Machine-learning estimates for known or invented materials (not first-principles results).

When Cu4P2Ra (space group P4_2/mnm, #136) is calculated with ML-DFT-r2SCAN, the zero point energy is 29.2 meV/atom.
When BaCo2Pd (space group C2/m, #12) is calculated with ML-DFT-r2SCAN, the highest plasma frequency is 3.49 eV.
When CaIn2Pd2 (space group C2/m, #12) is calculated with ML-DFT-r2SCAN, the interband ε2 (1 eV) is 31.5.
We ran ML-r²SCAN+rVV10 on BaSn3C2Se2O10F10 (space group P21/c) and found that its isochoric specific heat at 298 K is 0.497 J/(g K).